* P6_3mc CdS(0001)A with a P-3m1 Nd2O2S(0001) overlayer: ML-r²SCAN+rVV10 (remark: this method failed a lab check) work of separation (WoS) 0.7 J/m2
* P63/mcm Nb5N6(10-12) on P41212 SiO2(100): ML-r²SCAN+rVV10 (remark: this method failed a lab check) work of separation (WoS) 2.9 J/m2
* F-43m InSb(110) on Pm-3m BaSnO3(110): ML-r²SCAN+rVV10 (remark: this method failed a lab check) work of separation (WoS) 1.0 J/m2
* P4_2/nmc HfO2(100) with a Fm-3m AgBr(100) overlayer: ML-r²SCAN+rVV10 (remark: this method failed a lab check) work of separation (WoS) 0.8 J/m2
* I4/mcm CoSn2(101) on P42/mnm RuO2(110): ML-r²SCAN+rVV10 (remark: this method failed a lab check) work of separation (WoS) 1.6 J/m2
* P2_1/m HfSe3(001) with a P4/nmm WO3(001) overlayer, fit 2: ML-r²SCAN+rVV10 (remark: this method failed a lab check) work of separation (WoS) 0.2 J/m2
* C2/c V2O5(100) with a Pnnm CaCl2(110) overlayer: ML-r²SCAN+rVV10 (remark: this method failed a lab check) work of separation (WoS) 0.5 J/m2
* I4/mmm TiGa3(112) on R3m InSe(0001): ML-r²SCAN+rVV10 (remark: this method failed a lab check) work of separation (WoS) 0.5 J/m2
* P6_3/mmc AuSn(10-11) with a P4_2/mnm TaO2(100) overlayer: ML-r²SCAN+rVV10 (remark: this method failed a lab check) work of separation (WoS) 0.9 J/m2
* I4_1/a SrWO4(001) with a P6_3/mmc AuSn(10-11) overlayer: ML-r²SCAN+rVV10 (remark: this method failed a lab check) work of separation (WoS) 0.4 J/m2
* P2_1/c As2Se3(010) with a Pnnm Pd2B(101) overlayer: ML-r²SCAN+rVV10 (remark: this method failed a lab check) work of separation (WoS) 1.0 J/m2
* F-43m CdS(100) with a P6_3/mmc Ru(10-10) overlayer: ML-r²SCAN+rVV10 (remark: this method failed a lab check) work of separation (WoS) 2.7 J/m2
* I4_1/amd TiO2(112) with a Pnnm InS(010) overlayer: ML-r²SCAN+rVV10 (remark: this method failed a lab check) work of separation (WoS) 0.8 J/m2
* I-42d CuBSe2(110) with an I4/mmm In(110) overlayer: ML-r²SCAN+rVV10 (remark: this method failed a lab check) work of separation (WoS) 0.5 J/m2
* Pnma NdScO3(101) on I-42d AgGaS2(110): ML-r²SCAN+rVV10 (remark: this method failed a lab check) work of separation (WoS) 1.3 J/m2
* P4_2/mnm TiO2(110) with a Pm-3m KZnF3(100) overlayer: ML-r²SCAN+rVV10 (remark: this method failed a lab check) work of separation (WoS) 1.1 J/m2